Values estimated by a neural network (not simulated directly).

We ran ML-r²SCAN on Na3AgGe4 (Pmmn) and found that its electronic permittivity by r2SCAN is 12.
We ran ML-HSE06 with spin–orbit coupling on the aluminum phosphide/In0.0625Al0.3125Ga0.625P interface, pseudomorphic on GaP(110) (remark: this method failed a lab check) and found that its electron barrier from the first layer into the second is 0.4 eV.
When RbBaTaO4 (P2_1/m) is calculated with ML-HSE, the estimated band gap is 5.7 eV.
We ran ML-r²SCAN with HSE06 band edges on a substitutional oxygen impurity at the nitrogen site in calcium silicon nitride (CaSiN2) (Pna2_1) (remark: further charges may be stable) and found that its transition level above valence band (+1/0) is 3.9 eV.
We ran ML-RPBE on the (100) surface of TiNb3N4 (Pm-3m) and found that its adsorption energy of H by RPBE is -0.1 eV.
We ran ML-r²SCAN on Pt3Zn on top of aluminum arsenide (001) and found that its interface energy is -0.3 J/m².
We ran ML-r²SCAN on tantalum hemicarbide on top of boron phosphide (110) and found that its interface energy is 1.7 J/m².
We ran ML-r²SCAN+rVV10 on amorphous 72.4ZnO–22.7In2O3–4.9SnO2 (mol%) (remark: a learned potential made the glass) and found that its Young's modulus is 101 GPa.
When the β-Al1.5In0.25Ga0.25O3/β-Al0.75In0.5Ga0.75O3 interface, pseudomorphic on β-Al0.5Ga1.5O3(001) is calculated with an ML model of a dielectric-dependent hybrid with spin–orbit coupling (remark: this method failed a lab check), the electron barrier from the first layer into the second is -0.9 eV.
When a native oxygen interstitial in Pa(OH)5·H2O (Cm) (under the most favorable growth conditions for the defect) is calculated with ML-r²SCAN with HSE06 band edges (remark: further charges may be stable), the formation energy with Fermi level in mid gap is 1.6 eV.
We ran ML-r²SCAN+rVV10 on barium hexafluorogermanate (11-20) on top of monoclinic bismuth vanadate (010) (remark: this method failed a lab check) and found that its work of separation is 0.6 J/m².
When the BiGaO3/Ba0.5Sr0.5Hf0.25Ti0.75O3 interface, pseudomorphic on SrTiO3(001) is calculated with an ML model of a dielectric-dependent hybrid with spin–orbit coupling (remark: this method failed a lab check), the electron barrier from the first layer into the second is -0.4 eV.
We ran ML-HSE06 with spin–orbit coupling on the Hg0.5Zn0.5S/aluminum arsenide interface, pseudomorphic on ZnSe(001) (remark: this method failed a lab check) and found that its hole barrier from the first layer into the second is -0.6 eV.
When a lithium vacancy in KLi3ZnGeMoO8 (P2/m) is calculated with ML-r²SCAN with HSE06 band edges (remark: further charges may be stable), the transition level above valence band (0/-1) is 1.3 eV.
When Tl2GaGeF9 (Fm-3m) is calculated with ML-r²SCAN, the electron effective mass is 0.7 electron masses.
When amorphous 82SiO2–18MgO (mol%) is calculated with ML-r²SCAN (remark: a learned potential made the glass), the estimated gap with tail states is 4.6 eV.
We ran ML-r²SCAN on crystalline MoSc on a zirconia substrate (remark: a learned potential made the glass; this method failed a lab check) and found that its effective work function is 3.5 eV.
We ran ML-r²SCAN+rVV10 with HSE06 band edges on rhombohedral molybdenum disulfide (0001) with a discandium carbide (01-11) overlayer (remark: this method failed a lab check) and found that its electron barrier is 0.5 eV.
When the Ti3Ge2C4 (10-10) surface (P6_3/mmc) is calculated with ML-GGA-PBEsol, the work function is 4.2 eV.
When the Ti3RhC4 (310) surface (Pm-3m) is calculated with ML-r²SCAN, the work function is 4.1 eV.
When Rb2Se3 (Cmc2_1) is calculated with ML-GGA-PBEsol, the shear modulus is 9 GPa.
We ran ML-r²SCAN on Fr3RuH7 (Fmm2) and found that its electron effective mass is 0.6 electron masses.
We ran ML-r²SCAN on CuIn3Se5 (P1) and found that its shear modulus is 18 GPa.
We ran ML-r²SCAN on a-Si0.9Y0.1O1.187N0.509 (remark: a learned potential made the glass) and found that its formation energy is -2.3 eV/atom.